At the ML-HSE06 level, C18H19FO (P-1) shows a predicted E_gap of 4.1 eV.
At the ML-HSE06+SOC level, the In0.6875Ga0.3125As/AlAs0.5Sb0.5 heterojunction, (001) orientation, at the in-plane lattice constant of Ga0.375Al0.625As (remark: this method failed a lab check) shows a valence band offset of In0.6875Ga0.3125As with respect to AlAs0.5Sb0.5 of 0.0 eV.
At the ML-r²SCAN level, AgGa3As2Se2 (C2) shows a modulus of rigidity of 29 GPa.
At the ML-r2SCAN+rVV10 level, Sr(111) on Mo-ended MoB2(0001) (rhombohedral MoB2 structure) (remark: this method failed a lab check) shows a work of separation of 2.1 J/m^2.